Q: What does ML-r2SCAN+D3 give for a-Si–Sb–Te–Se (24 at.% Si, 26 at.% Sb, 44 at.% Te and 6 at.% Se) (remark: a learned potential made the glass)?
A: The formation energy per atom (ΔE_f) is 0.02 eV per atom.

Task: estimate the ML-r2SCAN+D3 result for a-Sb–Te–Se (20 at.% Sb, 13 at.% Te and 67 at.% Se) (remark: a learned potential made the glass).
Answer: formation energy per atom (ΔE_f) -0.02 eV per atom

Q: What does ML-r2SCAN give for a-Si-Al-O-N (cation ratio Si:Al = 60:40, N/(N+O) = 0.11) (remark: a learned potential made the glass)?
A: The formation energy per atom (ΔE_f) is -2.74 eV per atom.

Task: estimate the ML-r2SCAN result for a-Sr-Si-O-N (cation ratio Sr:Si = 58:42, N/(N+O) = 0.07) (remark: a learned potential made the glass).
Answer: formation energy per atom (ΔE_f) -3.04 eV per atom

Q: What does ML-r2SCAN+D3 give for a-Ga–As–Se–S (5 at.% Ga, 9 at.% As, 52 at.% Se and 34 at.% S) (remark: a learned potential made the glass)?
A: The formation energy per atom (ΔE_f) is 0.00 eV per atom.

Q: What does ML-r2SCAN give for a-Si₀.₅₁La₀.₄Mg₀.₀₉Ox (remark: a learned potential made the glass)?
A: The formation energy per atom (ΔE_f) is -3.30 eV per atom.

Task: estimate the ML-r2SCAN result for a-Si-Y-O-N (cation ratio Si:Y = 84:16, N/(N+O) = 0.09) (remark: a learned potential made the glass).
Answer: formation energy per atom (ΔE_f) -2.84 eV per atom

Task: estimate the ML-r2SCAN result for a-La₀.₅₁Al₀.₃₉Si₀.₁Ox (remark: a learned potential made the glass).
Answer: formation energy per atom (ΔE_f) -3.42 eV per atom